Estimates for ideal, clean interfaces

Calculations on P63/mmc Zn(0001) on Fddd TiSi2(001) with ML-predicted r2SCAN+rVV10 yield a work of separation of 1.91 J/m². With ML-predicted r2SCAN+rVV10, we obtain for WB(001) on PbBr$_2$(101) (remark: this method failed a lab check: work of separation) a work of separation of 0.64 J/m². With ML-predicted r2SCAN+rVV10, we obtain for Pd$_2$Si(0001) on ScPt$_3$(111) a work of separation of 3.33 J/m². With ML-predicted r2SCAN+rVV10, we obtain for SrTe(100) on cubic GeTe(100) a work of separation of 0.38 J/m². With ML-predicted r2SCAN+rVV10, we obtain for Sb(0001) on MoC(10$\bar{1}$0) (remark: this method has passed no lab check, and failed one on pairs that react) a work of separation of 0.99 J/m². With ML-predicted r2SCAN+rVV10, we obtain for Ti$_3$Al(10$\bar{1}$0) on Tc(0001) a work of separation of 4.99 J/m². With ML-predicted r2SCAN+rVV10, we obtain for Re(0001) on Au(110) a work of separation of 3.05 J/m². With ML-predicted r2SCAN+rVV10, we obtain for YIr$_2$(111) on TaC(100) a work of separation of 2.93 J/m². Calculations on SrPd$_2$(110) on HfSe$_2$(0001) with ML-predicted r2SCAN+rVV10 (remark: this method failed a lab check: work of separation) yield a work of separation of 1.22 J/m². Calculations on P42/mnm IrO2(100) on I-42d AgAlTe2(110) with ML-predicted r2SCAN+rVV10 (remark: this method failed a lab check: work of separation) yield a work of separation of 1.63 J/m². Calculations on I41md TaP(101) on Fm-3m NdSb(100) with ML-predicted r2SCAN+rVV10 yield a work of separation of 1.77 J/m². Calculations on Mo$_3$Ge(111) on LaOF(101) with ML-predicted r2SCAN+rVV10 (remark: this method failed a lab check: work of separation) yield a work of separation of 1.93 J/m². Calculations on ThNi$_2$(10$\bar{1}$0) on AgInS$_2$(110) with ML-predicted r2SCAN+rVV10 (remark: this method failed a lab check: work of separation) yield a work of separation of 2.22 J/m². With ML-predicted r2SCAN+rVV10, we obtain for Ir(110) on BiAlO$_3$(11$\bar{2}$0) (remark: this method failed a lab check: work of separation) a work of separation of 2.28 J/m². With ML-predicted r2SCAN+rVV10, we obtain for Ta$_2$Ni(211) on Yb(111) a work of separation of 2.78 J/m². With ML-predicted r2SCAN+rVV10, we obtain for ZrTe(11$\bar{2}$0) on V$_5$Si$_3$(100) a work of separation of 2.65 J/m².